Values estimated by a neural network for materials that may not exist (not calculations)

ML-r2SCAN, quasi-harmonic to first order gives TaIr3 (Pm-3m) an αV/3 at room temperature (r2SCAN) of 6.0 ppm/K. ML-r2SCAN meta-GGA predicts that K4FeB12O20 (No. 167) has an orientation-averaged linear expansion coefficient α(300 K) of 13.3 ppm/K. ML-r2SCAN, quasi-harmonic to first order predicts that SnMoO4 (No. 62) has an αV/3 at room temperature (r2SCAN) of 16.9 ppm/K. ML-r2SCAN, quasi-harmonic to first order gives MnAlGa (No. 156) an αV/3 at room temperature (r2SCAN) of 18.5 ppm/K. ML-r2SCAN meta-GGA predicts that RhNb (No. 227) has an orientation-averaged linear expansion coefficient α(300 K) of 7.5 ppm/K. ML-r2SCAN, quasi-harmonic to first order gives Au4Cd9 (I4/mmm) an αV/3 at room temperature (r2SCAN) of 20.7 ppm/K. ML-r2SCAN, quasi-harmonic to first order gives Ca4La18Al3Cu8Si4 (No. 31) an αV/3 at room temperature (r2SCAN) of 11.8 ppm/K. ML-r2SCAN+rVV10, quasi-harmonic to first order gives Sr3MgGe2Te6 (No. 30) an αV/3 at room temperature (r2SCAN) of 17.1 ppm/K.